amorphous Ge0.39Sc0.35Ta0.26OxNy (N/(N+O) = 0.23) by an ML model of a learned potential → mass density (ρ) 5.18 g/cm³
amorphous Y2O3-SiO2-La2O3 (33.8 mol% Y2O3 and 16.5 mol% La2O3, balance SiO2) by an ML model of a learned potential → mass density (ρ) 4.70 g/cm³
amorphous As34Ge11S42Te13 by an ML model of a learned potential → mass density (ρ) 3.61 g/cm³
amorphous Ge15S31Sb7Se47 by an ML model of a learned potential → mass density (ρ) 3.60 g/cm³
amorphous Si63La21Sc16 oxynitride with 6% N by an ML model of a learned potential → mass density (ρ) 3.49 g/cm³
amorphous As43Ga18S39 by an ML model of a learned potential → mass density (ρ) 3.77 g/cm³
amorphous As53Se47 by an ML model of a learned potential → mass density (ρ) 4.28 g/cm³
amorphous Sc0.63Si0.35Sr0.02OxNy (N/(N+O) = 0.15) by an ML model of a learned potential → mass density (ρ) 3.42 g/cm³
amorphous Ge34S10Se36Si20 by an ML model of a learned potential → mass density (ρ) 3.73 g/cm³
amorphous P89Al11 oxynitride with 27% N by an ML model of a learned potential → mass density (ρ) 2.77 g/cm³
amorphous Ga6S62Se21Si11 by an ML model of a learned potential → mass density (ρ) 2.47 g/cm³
amorphous Si0.63Sc0.27Ti0.1OxNy (N/(N+O) = 0.06) by an ML model of a learned potential → mass density (ρ) 2.70 g/cm³
amorphous Si63Al37 oxynitride with 28% N by an ML model of a learned potential → mass density (ρ) 2.68 g/cm³
amorphous As43S57 by an ML model of a learned potential → mass density (ρ) 3.04 g/cm³
amorphous Ga0.65Y0.23Al0.12OxNy (N/(N+O) = 0.23) by an ML model of a learned potential → mass density (ρ) 4.46 g/cm³
amorphous Si0.94Sc0.06OxNy (N/(N+O) = 0.37) by an ML model of a learned potential → mass density (ρ) 2.65 g/cm³
amorphous Al2O3-SiO2-La2O3 (30.4 mol% Al2O3 and 17.8 mol% La2O3, balance SiO2) by an ML model of a learned potential → mass density (ρ) 3.62 g/cm³
amorphous Si0.9Ti0.1OxNy (N/(N+O) = 0.09) by an ML model of a learned potential → mass density (ρ) 2.33 g/cm³
amorphous Si52Al48 oxynitride with 28% N by an ML model of a learned potential → mass density (ρ) 2.75 g/cm³
amorphous Si0.45Al0.35Ta0.2OxNy (N/(N+O) = 0.15) by an ML model of a learned potential → mass density (ρ) 3.74 g/cm³
amorphous Ge0.77Y0.23O1.885 by an ML model of a learned potential → mass density (ρ) 3.88 g/cm³
amorphous Si87La13 oxynitride with 29% N by an ML model of a learned potential → mass density (ρ) 3.12 g/cm³
amorphous La2O3-Sc2O3-SiO2 (30.8 mol% Sc2O3 and 29.1 mol% SiO2, balance La2O3) by an ML model of a learned potential → mass density (ρ) 4.95 g/cm³
amorphous Ga6S34Se15Si45 by an ML model of a learned potential → mass density (ρ) 2.63 g/cm³